Estimated by a model fitted to DFT

Formula & Theory & Remark & Work of separation W$_{sep}$ [J/m^2] \\
\hline
I-42d CdGeAs2(100) on R-3m NaInSe2(10-14) & ML-r²SCAN+rVV10 & - & 0.58 \\
I4/mmm Hf3Te2(001) on R-3 ZnTiO3(0001) & ML-r²SCAN+rVV10 & this method failed a lab check: work of separation & 0.49 \\
Ag(100) with a HfGe$_{2}$(001) overlayer & ML-r²SCAN+rVV10 & - & 1.93 \\
RbHoSe$_{2}$(10$\bar{1}$4) with an OsAl$_{2}$(110) overlayer & ML-r²SCAN+rVV10 & - & 1.09 \\
Tm(10$\bar{1}$1) with a V$_{3}$B$_{4}$(110) overlayer & ML-r²SCAN+rVV10 & - & 3.75 \\
Ag(001)/NbC(001) & ML-r²SCAN+rVV10 & this method has passed no lab check, and failed one on pairs that react & 1.66 \\
I4/mcm Ta2Si(211) on P6422 TaSi2(10-10) & ML-r²SCAN+rVV10 & - & 3.96 \\
Sr$_{2}$NI(0001) with a FeAl$_{6}$(111) overlayer & ML-r²SCAN+rVV10 & this method failed a lab check: work of separation & 0.23 \\
SrSn(111) with a MnAl(201) overlayer & ML-r²SCAN+rVV10 & - & 1.51 \\
Ti$_{2}$N(110) with a TiGa$_{3}$(101) overlayer & ML-r²SCAN+rVV10 & - & 3.85 \\
Re(0001)/Co-terminated CoSi(111) & ML-r²SCAN+rVV10 & this method has passed no lab check, and failed one on pairs that react & 4.2 \\
TiO(001) with a ZrGe(001) overlayer & ML-r²SCAN+rVV10 & - & 2.27 \\